Crystal	Space group	Method	Birefringence at a wavelength of 589 nm
monoclinic Ge₁₁H₁₅N₅O₃P	P2₁, no. 4	ML-r2SCAN+rVV10 shifted to the HSE06 gap	0.100
orthorhombic Ag₅FeF₈	Cmmm, no. 65	ML-r2SCAN+U shifted to the HSE06 gap	0.042
NaAl2O2(PO4)(P2O7)	P21/c	ML-r2SCAN+U shifted to the HSE06 gap	0.030
Sr2UTe3H4O12	C2/m	ML-r2SCAN+rVV10 shifted to the HSE06 gap	0.134
Ta2V4O9	R-3c	ML-r2SCAN+U	0.30
monoclinic CsPN₂	C2/c, no. 15	ML-r2SCAN shifted to the HSE06 gap	0.093
triclinic KLiNi₂P₂O₈	P1̄, no. 2	ML-r2SCAN+U shifted to the HSE06 gap	0.0213
trigonal NaSrYCl₆	P3̄1c, no. 163	ML-r2SCAN+rVV10 shifted to the HSE06 gap	0.0164